Ca4GeSe5 (C2/m) by ML-r2SCAN+rVV10 → universal anisotropy index 0.61
SrCo2Al2 (P4/nmm) by ML-r2SCAN → universal anisotropy index 0.46
Ti2AlGa2 (#127) by ML-r2SCAN → universal anisotropy index 0.51
Hf3Co2PtGa3 (#189) by ML-r2SCAN → universal anisotropy index 0.69
Y6CoGa2 (#189) by ML-r2SCAN → universal anisotropy index 0.37
Mg2CuGa3 (#166) by ML-r2SCAN → universal anisotropy index 0.47
AlBi2O4I (#123) by ML-r2SCAN → universal anisotropy index 1.67
ScWIr6 (#123) by ML-r2SCAN → universal anisotropy index 0.276